Calculated results with some random noise added

[approximate HSE] HfO2 (space group Pca21), Sc on Hf's site next to Ti on Hf's site: pair binding energy (Sc_Hf^- + Ti_Hf^2- ⇌ (Sc_Hf-Ti_Hf)^3-, > 0 is attractive) = -0.65 eV
[approximate HSE] cubic BAs (space group F-43m), C on As's site next to Si on As's site: pair binding energy (Fermi energy at the conduction band edge, > 0 is attractive) = -0.69 eV
[approximate HSE] diamond-cubic Ge (space group Fd-3m), Bi on Ge's site next to Ga on Ge's site: pair binding energy (Bi_Ge^+ + Ga_Ge^- ⇌ (Bi_Ge-Ga_Ge)^0, > 0 is attractive) = 0.24 eV
[approximate HSE] zinc-blende GaAs (space group F-43m), B on Ga's site next to In on Ga's site: pair binding energy (B_Ga^0 + In_Ga^0 ⇌ (B_Ga-In_Ga)^0, > 0 is attractive) = 0.29 eV
[approximate HSE] wurtzite AlN (space group P63mc), Hf on Al's site next to Hf on Al's site: pair binding energy (Hf_Al^0 + Hf_Al^0 ⇌ (Hf_Al-Hf_Al)^0, > 0 is attractive) = 1.08 eV
[approximate HSE] hexagonal La2O3 (space group P-3m1), N on O's site next to Y on La's site (remark: the host may rearrange around N_O–Y_La(+5); N_O–Y_La(+5) may not be converged; the host may rearrange around N_O(+5); N_O(+5) may not be converged): pair binding energy (N_O^5+ + Y_La^0 ⇌ (N_O-Y_La)^5+, > 0 is attractive) = 0.47 eV
[approximate HSE] silicon-I, antimony–hydrogen complex (Sb_Si–H_i): pair binding energy (Sb_Si^+ + H_i^+ ⇌ (Sb_Si-H_i)^2+, > 0 is attractive) = -0.14 eV
[approximate HSE] cubic scandia, oxygen–scandium divacancy (VO–VSc): pair binding energy (Fermi energy at mid-gap, > 0 is attractive) = 2.49 eV
[approximate HSE] bixbyite In2O3 (space group Ia-3), N on O's site next to interstitial H: pair binding energy (N_O^- + H_i^+ ⇌ (N_O-H_i)^0, > 0 is attractive) = 1.14 eV
[approximate HSE] ordered Hf0.5Zr0.5O2 (space group Pc), gallium–nitrogen complex (GaHf–NO), ordered alloy: pair binding energy (Ga_Hf^- + N_O^2+ ⇌ (Ga_Hf-N_O)^+, > 0 is attractive) = 1.35 eV
[approximate HSE] α-Al2O3 (space group R-3c), Cl on O's site next to Zr on Al's site: pair binding energy (Cl_O^+ + Zr_Al^- ⇌ (Cl_O-Zr_Al)^0, > 0 is attractive) = 1.17 eV
[approximate HSE] HfSiO4 (space group I41/amd), P on Si's site next to a vacancy of O: pair binding energy (P_Si^- + V_O^0 ⇌ (P_Si-V_O)^-, > 0 is attractive) = 1.56 eV
[approximate HSE] low quartz (silicon dioxide), fluorine–fluorine complex (FO–FO) (remark: the host may rearrange around F_O(0)): pair binding energy (neutral defects, > 0 is attractive) = 3.59 eV
[approximate HSE] anatase titania (space group I41/amd), magnesium–magnesium complex (MgTi–MgTi): pair binding energy (Mg_Ti^2- + Mg_Ti^2- ⇌ (Mg_Ti-Mg_Ti)^4-, > 0 is attractive) = -0.63 eV
[approximate HSE] monoclinic ZrO2 (space group P21/c), Hf on Zr's site next to Mg on Zr's site: pair binding energy (Fermi energy at mid-gap, > 0 is attractive) = 0.06 eV
[approximate HSE] rutile germania (space group P42/mnm), fluorine–vacancy complex (FO–VGe) (remark: F_O–v_Ge can rearrange into a lower defect; v_Ge can rearrange into a lower defect): pair binding energy (F_O^+ + V_Ge^3- ⇌ (F_O-V_Ge)^2-, > 0 is attractive) = 2.4 eV